Learned estimates of DFT results (not calculations).

a-Al$_2$O$_3$/Ge$_7$Sn insulator-semiconductor interface by ML-r²SCAN with hybrid band edges (remark: a learned potential made the glass; this method failed a lab check) → electron barrier 3.14 eV
a-B$_2$Si$_2$O$_7$/GaN insulator-semiconductor interface by ML-r²SCAN with hybrid band edges (remark: a learned potential made the glass; this method failed a lab check) → electron barrier 4.48 eV
amorphous Si0.8P0.2O2.1 on monolayer MoTe2 by ML-r²SCAN with hybrid band edges (remark: a learned potential made the glass; this method failed a lab check) → electron barrier 2.29 eV
a-AlBN$_2$/AlGaAs$_2$ insulator-semiconductor interface by ML-r²SCAN with hybrid band edges (remark: a learned potential made the glass; this method failed a lab check) → electron barrier 1.26 eV
a-NbYO$_4$/4H-SiC insulator-semiconductor interface by ML-r²SCAN with hybrid band edges (remark: a learned potential made the glass; this method failed a lab check) → electron barrier -0.28 eV
a-Ba$_{0.8}$Ti$_{0.2}$O$_{1.2}$/GaN insulator-semiconductor interface by ML-r²SCAN with hybrid band edges (remark: a learned potential made the glass; this method failed a lab check) → electron barrier 1.22 eV
a-Al$_{0.8}$Sc$_{0.2}$O$_{1.5}$/4H-SiC insulator-semiconductor interface by ML-r²SCAN with hybrid band edges (remark: a learned potential made the glass; this method failed a lab check) → electron barrier 1.14 eV
amorphous Ga2O3 on Ge by ML-r²SCAN with hybrid band edges (remark: a learned potential made the glass; this method failed a lab check) → electron barrier 0.29 eV
amorphous Ta2O5 on Si3Ge by ML-r²SCAN with hybrid band edges (remark: a learned potential made the glass; this method failed a lab check) → electron barrier 0.79 eV
a-Zn$_{0.9}$Al$_{0.1}$O$_{1.05}$/InGaSb$_2$ insulator-semiconductor interface by ML-r²SCAN with hybrid band edges (remark: a learned potential made the glass; this method failed a lab check) → electron barrier 0.66 eV
amorphous Al0.9Ti0.1O1.55 on 4H-SiC by ML-r²SCAN with hybrid band edges (remark: a learned potential made the glass; this method failed a lab check) → electron barrier 0.72 eV
a-Al$_{0.8}$Be$_{0.2}$O$_{1.4}$/WSe$_2$ monolayer insulator-semiconductor interface by ML-r²SCAN with hybrid band edges (remark: a learned potential made the glass; this method failed a lab check) → electron barrier 1.63 eV
a-La$_{0.7}$Mg$_{0.3}$O$_{1.35}$/GaN insulator-semiconductor interface by ML-r²SCAN with hybrid band edges (remark: a learned potential made the glass; this method failed a lab check) → electron barrier 1.63 eV
a-Si$_{0.8}$Ta$_{0.2}$O$_{2.1}$/Ga$_2$AsSb insulator-semiconductor interface by ML-r²SCAN with hybrid band edges (remark: a learned potential made the glass; this method failed a lab check) → electron barrier 2.98 eV
a-Y$_2$Mg$_2$O$_5$/Si insulator-semiconductor interface by ML-r²SCAN with hybrid band edges (remark: a learned potential made the glass; this method failed a lab check) → electron barrier 1.61 eV
a-Al$_{0.5}$Sn$_{0.5}$N$_{1.17}$/4H-SiC insulator-semiconductor interface by ML-r²SCAN with hybrid band edges (remark: a learned potential made the glass; this method failed a lab check) → electron barrier -1.14 eV
amorphous Si0.9Sc0.1O1.95 on Si by ML-r²SCAN with hybrid band edges (remark: a learned potential made the glass; this method failed a lab check) → electron barrier 3.01 eV
amorphous Si0.7Sc0.3O1.85 on 4H-SiC by ML-r²SCAN with hybrid band edges (remark: a learned potential made the glass; this method failed a lab check) → electron barrier 2.33 eV
amorphous Ti0.7Zr0.3O2 on GaN by ML-r²SCAN with hybrid band edges (remark: a learned potential made the glass; this method failed a lab check) → electron barrier 0.72 eV
a-P$_{0.5}$Ti$_{0.5}$O$_{1.64}$N$_{0.41}$/GaN insulator-semiconductor interface by ML-r²SCAN with hybrid band edges (remark: a learned potential made the glass; this method failed a lab check) → electron barrier 1.32 eV
a-Ba$_{0.6}$La$_{0.4}$O$_{1.2}$/4H-SiC insulator-semiconductor interface by ML-r²SCAN with hybrid band edges (remark: a learned potential made the glass; this method failed a lab check) → electron barrier -0.39 eV
a-Si$_{0.8}$Be$_{0.2}$O$_{1.8}$/Si insulator-semiconductor interface by ML-r²SCAN with hybrid band edges (remark: a learned potential made the glass; this method failed a lab check) → electron barrier 3.04 eV
a-Sc$_{0.7}$Y$_{0.3}$O$_{1.5}$/GaAs insulator-semiconductor interface by ML-r²SCAN with hybrid band edges (remark: a learned potential made the glass; this method failed a lab check) → electron barrier 1.97 eV
a-Ta$_{0.8}$La$_{0.2}$O$_{1.97}$N$_{0.22}$/GaN insulator-semiconductor interface by ML-r²SCAN with hybrid band edges (remark: a learned potential made the glass; this method failed a lab check) → electron barrier 1.21 eV